Estimated by a model fitted to DFT

Crystal & Functional & Remark & Work of separation [J/m²] \\
\hline
I4/mmm In(110) covered by Fd3̄m YNi₂(100) & ML-predicted r²SCAN+rVV10 & - & 2.5 \\
Pnma Ca₂Ge(011) covered by P6₃/mmc Cd(0001) & ML-predicted r²SCAN+rVV10 & this method failed a lab check: work of separation & 1.14 \\
Pm-3m VTc(100) on Imma Zn2SnO4(010) [spinel (110)] & ML-predicted r²SCAN+rVV10 & this method failed a lab check: work of separation & 4.46 \\
Im3̄m Na(110) covered by P3̄1c Ti₃O(101̄0) & ML-predicted r²SCAN+rVV10 & - & 1.04 \\
R3̄ BiI₃(011̄2) covered by Cmcm Pd₃Te₂(010) & ML-predicted r²SCAN+rVV10 & this method failed a lab check: work of separation & 0.73 \\
C2/m TaSb₂(201̄) covered by P6/mmm SrAg₅(112̄1) & ML-predicted r²SCAN+rVV10 & - & 1.58 \\
P6₃/mmc Os(0001) covered by P6₃/mmc Ti₃SiC₂(0001) & ML-predicted r²SCAN+rVV10 & - & 5.55 \\
C2/c GdNbO₄(110) covered by P3̄m1 Pr₂O₂S(011̄1) & ML-predicted r²SCAN+rVV10 & - & 1.15 \\
I4/mmm WSi2(101) on Pm-3m YbPd(111) & ML-predicted r²SCAN+rVV10 & - & 3.14 \\
R3̄m Bi₂Se₃(0001) covered by Cmcm ZrSi₂(010) & ML-predicted r²SCAN+rVV10 & this method failed a lab check: work of separation & 1.73 \\
Fm3̄m Cs₂ZrCl₆(111) covered by Fm3̄m Ni(100) & ML-predicted r²SCAN+rVV10 & this method failed a lab check: work of separation & 0.48 \\
P6₃/mmc Ti₂GaC(0001) covered by Pm3̄m Fe₄N(100) & ML-predicted r²SCAN+rVV10 & - & 4.79 \\
P6/mmm YSi₂(101̄1) covered by P4/mmm MnPd(101) & ML-predicted r²SCAN+rVV10 & - & 2.85 \\
Pm-3m TmAu(110) on R-3m MgCN2(01-12) & ML-predicted r²SCAN+rVV10 & this method failed a lab check: work of separation & 1.04 \\
Cmc2₁ Sr₂Nb₂O₇(010) covered by I4/mmm Sr₂TiO₄(001) & ML-predicted r²SCAN+rVV10 & - & 1.1 \\
Pnma GeSe(100) covered by P6/mmm ThNi₂(101̄0) & ML-predicted r²SCAN+rVV10 & this method failed a lab check: work of separation & 2.47 \\